Provenance: each value below was estimated by a machine-learned model emulating the named method, and none was calculated or measured. Some random noise has been added.

The neutral-pair binding energy obtained with estimated DFT-HSE06 for substitutional silicon on the Se site with an extra sulfur atom on the monolayer as its nearest neighbour in 1L-MoSe2 is 2.2 eV.
The estimated DFT-HSE06 prediction for the binding energy (positive if they attract) (between neutral defects) of the titanium–bismuth complex (TiAl–BiO) in theta-aluminum(III) oxide is 2.8 eV.
The binding energy (positive if they attract) (between neutral defects) that estimated DFT-HSE06 assigns to the W_Ce-Sc_i complex in ceria (cerium dioxide) (Fm-3m) is about 1.0 eV.
This section concerns a calcium–hafnium defect pair (Ca_{W}–Hf_{i}) in 2H-WSe2, whose complex binding energy (energy released on pairing) for neutral pair from neutral constituents in estimated DFT-HSE06 is 2.34 eV.
The table lists the estimated DFT-HSE06 binding energy for neutral pair from neutral constituents (positive = bound) for the (Sn_W–V_W) defect complex in 2H-WSe₂ as 0.66 eV.
In the case of an extra scandium atom on the monolayer and the Cu_Te substitutional defect side by side in 1L-MoTe2 (remark: all defects neutral), the defect-pair binding energy from estimated DFT-HSE06 is about 1.1 eV.
Property: pairing energy (> 0 is attractive) for neutral pair from neutral constituents; system: interstitial Pt next to interstitial Ti in wurtzite GaN (P63mc); estimated DFT-HSE06 value: about 1.9 eV.
Estimated DFT-HSE06 predicts the binding energy of the complex (positive = bound) for neutral defects for a Sb–Cu defect pair ($\mathrm{Sb_{Ga}}$–$\mathrm{Cu_{i}}$) in CuAu-I ordered In$_{0.5}$Ga$_{0.5}$As (ordered arrangement of the alloy atoms) to be 0.3 eV.
Within estimated DFT-HSE06, the Eb for neutral defects (isolated defects minus complex) for the complex formed by antimony on the oxygen site and a carbon interstitial defect in C-type Sc2O3 comes to 2.2 eV.
We report the estimated DFT-HSE06 binding energy (neutral pair relative to its separate neutral parts, positive if bound) for the fluorine-on-S substitution and an adsorbed aluminum atom in adjacent positions in the 1L-WS2 lattice as about 1.1 eV.
The entry for a vacancy of In next to W on In's site in CuAu-I ordered InGaAs2 (P-4m2, an ordered alloy) records the estimated DFT-HSE06 Eb (> 0 is attractive) for neutral defects as 0.7 eV.
Estimated DFT-HSE06 | the palladium–gold complex (Pd_{Cu}–Au_{i}) in cuprite cuprous oxide | association energy (neutral defects, positive means attraction) | about 1.3 eV
As for the defect formed when the Mo vacancy captures an extra copper atom on the monolayer in 1L-MoSe2, the defect-pair binding energy (all species neutral, positive for attraction) with estimated DFT-HSE06 comes out at 3.09 eV.
